## Ca<sub>3</sub>CdSe<sub>4</sub> (P-43m, no. 215)
ML-r2SCAN+rVV10 results
remark: without LO-TO splitting
highest phonon wavenumber at q = 0 (without LO–TO splitting): 229 cm^-1

## HfV<sub>2</sub>O<sub>12</sub> (P3m1, no. 156)
ML-r2SCAN+rVV10 results
remark: without LO-TO splitting
highest phonon wavenumber at q = 0 (without LO–TO splitting): 1316 cm^-1

## KGeF<sub>5</sub> (C2/c, no. 15)
ML-r2SCAN meta-GGA results
remark: without LO-TO splitting
highest phonon wavenumber at q = 0 (without LO–TO splitting): 682 cm^-1

## HoSb2O4Br (Pm)
ML-r2SCAN meta-GGA results
remark: without LO-TO splitting
highest phonon wavenumber at q = 0 (without LO–TO splitting): 675 cm^-1

## GeZrNbO<sub>6</sub> (P4<sub>2</sub>nm, no. 102)
ML-r2SCAN+U results
remark: without LO-TO splitting
highest phonon wavenumber at q = 0 (without LO–TO splitting): 794 cm^-1

## K<sub>2</sub>CeSb<sub>2</sub>S<sub>6</sub> (C2/m, no. 12)
ML-r2SCAN+rVV10 results
remark: without LO-TO splitting
highest phonon wavenumber at q = 0 (without LO–TO splitting): 301 cm^-1

## HgW2Se2S2 (R-3m)
ML-r2SCAN meta-GGA results
remark: without LO-TO splitting
highest phonon wavenumber at q = 0 (without LO–TO splitting): 420 cm^-1

## CuBe3GaO5 (P3m1)
ML-r2SCANh results
remark: without LO-TO splitting
highest phonon wavenumber at q = 0 (without LO–TO splitting): 954 cm^-1

## Li<sub>4</sub>TiSe<sub>4</sub> (Pnma, no. 62)
ML-r2SCAN+rVV10 results
remark: without LO-TO splitting
highest phonon wavenumber at q = 0 (without LO–TO splitting): 441 cm^-1

## TlCdVCl<sub>6</sub> (C2/c, no. 15)
ML-r2SCAN+rVV10 results
remark: without LO-TO splitting
highest phonon wavenumber at q = 0 (without LO–TO splitting): 316 cm^-1

## MgC<sub>2</sub>N<sub>2</sub>O<sub>3</sub> (R3, no. 146)
ML-r2SCAN meta-GGA results
remark: without LO-TO splitting
highest phonon wavenumber at q = 0 (without LO–TO splitting): 1933 cm^-1

## BaSrTaNbO7 (C2/m)
ML-PBEsol+U results
remark: without LO-TO splitting
highest phonon wavenumber at q = 0 (without LO–TO splitting): 885 cm^-1

## Mg<sub>3</sub>Fe<sub>2</sub>CoW<sub>2</sub>O<sub>12</sub> (Ima2, no. 46)
ML-r2SCAN+U results
remark: without LO-TO splitting
highest phonon wavenumber at q = 0 (without LO–TO splitting): 845 cm^-1

## ordered Al<sub>0.125</sub>Ga<sub>0.875</sub>Sb (Fm-3m, no. 225)
ML-r2SCAN meta-GGA results
remark: without LO-TO splitting
highest phonon wavenumber at q = 0 (without LO–TO splitting): 241 cm^-1

## GeSCl<sub>2</sub> (Pnna, no. 52)
ML-r2SCAN meta-GGA results
remark: without LO-TO splitting
highest phonon wavenumber at q = 0 (without LO–TO splitting): 478 cm^-1

## Mg<sub>3</sub>In<sub>28</sub>CrN<sub>32</sub> (P1, no. 1)
ML-r2SCAN meta-GGA results
remark: without LO-TO splitting
highest phonon wavenumber at q = 0 (without LO–TO splitting): 688 cm^-1

## Ba2In17 (R-3m)
ML-r2SCAN meta-GGA results
remark: without LO-TO splitting
highest phonon wavenumber at q = 0 (without LO–TO splitting): 155 cm^-1

## MgTiRuSn (F-43m, no. 216)
ML-r2SCAN meta-GGA results
remark: without LO-TO splitting
highest phonon wavenumber at q = 0 (without LO–TO splitting): 300 cm^-1

## Rb2TcI6 (P21/c)
ML-r2SCAN+rVV10 results
remark: without LO-TO splitting
highest phonon wavenumber at q = 0 (without LO–TO splitting): 185 cm^-1

## Hg<sub>3</sub>SeS<sub>2</sub> (Cmc2<sub>1</sub>, no. 36)
ML-r2SCAN+rVV10 results
remark: without LO-TO splitting
highest phonon wavenumber at q = 0 (without LO–TO splitting): 273 cm^-1

## NpH<sub>8</sub>C<sub>20</sub>N<sub>7</sub>F<sub>16</sub> (P2<sub>1</sub>/c, no. 14)
ML-PBEsol+U results
remark: without LO-TO splitting
highest phonon wavenumber at q = 0 (without LO–TO splitting): 3124 cm^-1

## Sr<sub>4</sub>Ir<sub>3</sub>TcO<sub>12</sub> (R-3m, no. 166)
ML-r2SCAN meta-GGA results
remark: without LO-TO splitting
highest phonon wavenumber at q = 0 (without LO–TO splitting): 750 cm^-1

## CaFe2O4-type SrSc<sub>2</sub>O<sub>4</sub>
ML-r2SCAN meta-GGA results
remark: without LO-TO splitting
highest phonon wavenumber at q = 0 (without LO–TO splitting): 657 cm^-1

## Ca<sub>4</sub>SnS<sub>5</sub> (I4/mmm, no. 139)
ML-r2SCAN meta-GGA results
remark: without LO-TO splitting
highest phonon wavenumber at q = 0 (without LO–TO splitting): 270 cm^-1